bcc Cr (100)/orthorhombic SrSnO3 (010) was studied in ML-r2SCAN+rVV10 (remark: this method failed a lab check), where its work of separation equals 3.2 J/m². Within ML-r2SCAN, quasi-harmonic to first order, CdHgRb2F6 (Fm-3m) is found to have a mean linear thermal expansion at 300 K by r2SCAN of 13 10⁻⁶/K. Within ML-r2SCAN+U and HSE06, NiTa2O6 (P-31m) is found to have a static dielectric constant of 24. Within ML-r2SCAN+U, TaCrPdO6 (P42nm) is found to have a shear modulus of 99 GPa. amorphous As38Ge7S42Te13 was studied in an ML model of a learned potential, where its density equals 3.6 g/cm³. Within ML-r2SCAN+rVV10, bilayer PdSe (remark: this method failed a lab check) is found to have a work of separation of 0.57 J/m². Ga4In2ZnSe5S3 (R3) was studied in ML-r2SCAN+rVV10, where its mean electron effective mass equals 0.3 m_e. CsSbZnTe3 (Cmcm) was studied in ML-r²SCAN, where its electronic permittivity by r2SCAN equals 12. Within ML-r2SCAN+rVV10, 1T-TaS2/single-layer Bi2Se3 is found to have a unrelaxed work of separation of 0.3 J/m². melt-quenched amorphous 50SiO2-50ZnO (mol%) was studied in ML-r2SCAN+rVV10 (remark: a learned potential made the glass), where its formation energy equals -2.4 eV/atom. In2Sr8Ge (Cmcm) was studied in ML-r²SCAN, where its predicted band gap equals 0.0 eV. A substitutional Li impurity at the Lu site in LuLa3O6 (R3) was studied in ML-HSE (remark: further charges may be stable), where its transition level above valence band (0/-1) equals 0.8 eV.